Output of a DFT surrogate for known or invented materials (not calculations).

[ML-r2SCAN meta-GGA] Mo8Ge15As (#99): estimated band gap = 0.00 eV
[ML-r²SCAN+rVV10 with HSE06 band edges] P42/mnm MgF2(100) on Pna21 ZnGeN2(010), fit 2: valence-band offset (MgF2 minus ZnGeN2) = -4.06 eV
[ML-r²SCAN+rVV10 with HSE06 band edges] CdGaSbSe (#160), phosphorus substituting for antimony (P_Sb), optimal growth conditions for forming the defect (remark: further charges may be stable): ΔH_f (E_F = E_VBM + E_g/2) = 0.17 eV
[ML-r2SCAN meta-GGA] CaYMgAl(110) (#99): energy of fluorine adsorption with the regularized-restored SCAN (r²SCAN) functional = -2.99 eV
[ML-HSE06 hybrid DFT] Hf6Mn2Cu6Ir4Rh (P3m1): estimated band gap = 0.00 eV
[ML-HSE06 hybrid DFT] Na2BiSbSe4 (#14), sodium monovacancy (V_Na) (remark: further charges may be stable): (+1/0) charge transition level above the VBM = 0.14 eV
[ML-r2SCAN meta-GGA] La4YSe5 (#139): Drude plasma frequency = 4.90 eV
[ML-HSE06 + SOC] InAs/In0.5Al0.5As heterostructure, pseudomorphic on InP(110) (remark: this method failed a lab check): conduction-band offset (In0.5Al0.5As minus InAs) = 0.60 eV
[ML-r²SCAN+D3] amorphous Ga8As25Sb21Se46 (at.%) (remark: a learned potential made the glass): formation energy per atom (ΔE_f) = -0.15 eV per atom
[ML-HSE06 + SOC] In0.5Ga0.5P/In0.75Al0.25P heterostructure, pseudomorphic on Ge(001) (remark: this method failed a lab check): conduction-band offset (In0.75Al0.25P minus In0.5Ga0.5P) = 0.05 eV
[ML-HSE06 + SOC] InSb/Al0.5625Ga0.4375As0.3125Sb0.6875 heterostructure, pseudomorphic on InP(001) (remark: this method failed a lab check): conduction-band offset (Al0.5625Ga0.4375As0.3125Sb0.6875 minus InSb) = 0.64 eV
[ML-r2SCAN meta-GGA] LuVSe2(0001) (#166): WF = 4.38 eV
[ML-r²SCAN+rVV10 with HSE06 band edges] As(01-12)/monolayer GaS junction (remark: this method failed a lab check): electron Schottky barrier = 0.88 eV
[ML-r2SCAN meta-GGA] NiSiPO (#129): formation enthalpy = -0.91 eV per atom
[ML-r²SCAN+rVV10 with HSE06 band edges] cubic TiN(100)/tetragonal Ca2ZnN2(001) contact (remark: this method failed a lab check): electron Schottky barrier = 0.35 eV
[ML-r2SCAN meta-GGA] V2CoNi4 (#12): shear modulus of elasticity = 96 GPa
[ML-r2SCAN meta-GGA] Na3Fe2S4(100) (#62): specific surface energy = 0.39 J/m^2
[ML-r²SCAN+rVV10] amorphous (SiO2)0.472(Na2O)0.215(B2O3)0.174(GeO2)0.139 (remark: a learned potential made the glass): gravimetric density = 2.49 g/cm³
[ML-r2SCAN meta-GGA] Co14SiNi2BPt2 (#47): formation enthalpy = -0.05 eV per atom
[ML-r²SCAN+rVV10] Ge12H14N4O5 (#31): valence-band hole effective mass = 1.91 m0
[ML-r²SCAN with HSE06's shift] amorphous Si0.54Mg0.24Zr0.22O0.65N0.74 (remark: a learned potential made the glass; this method failed a lab check): estimated E_Tauc = 3.77 eV
[ML-r²SCAN+rVV10 with HSE06 band edges] VSe2/monolayer MoTe2 junction (remark: this method failed a lab check): electron Schottky barrier = 1.18 eV
[ML-r2SCAN meta-GGA] Na2HgGeTe4 (#121): high-frequency dielectric constant ε_∞ (r2SCAN) = 9.5
[ML-r2SCAN meta-GGA] VB/BeTe(001): interfacial energy σ = 2.55 J/m^2
[ML-r²SCAN+rVV10 with HSE06 band edges] Rh(111)/monolayer α-In2Se3 (octahedral In down) junction (remark: this method failed a lab check): electron Schottky barrier = -0.31 eV
[ML-r²SCAN+rVV10 with HSE06 band edges] hexagonal SrP(10-10)/monoclinic Cu2SiSe3(010) heterointerface: valence-band offset (SrP minus Cu2SiSe3) = 0.26 eV
[ML-r2SCAN meta-GGA] crystalline RhW on amorphous HfO2 (remark: a learned potential made the glass; this method failed a lab check): EWF = 4.34 eV
[ML-r2SCAN meta-GGA] CaY2O4 (#62): valence-band hole effective mass = 2.78 m0
[ML-r²SCAN+rVV10] Rb3K3Se4S2 (P-62m): estimated band gap = 1.13 eV
[ML-r²SCAN+U] Fr2RbBa3Pb3F15(110) (#9): ionization energy = 5.88 eV
[ML-r2SCAN meta-GGA] Mn4Fe5 (#139) (remark: without LO-TO splitting): maximum zone-center phonon frequency (no LO-TO splitting) = 281 1/cm
[ML-r²SCAN+D4] Ca8Cr10As9P5 (I-4), (102) surface: WF = 3.84 eV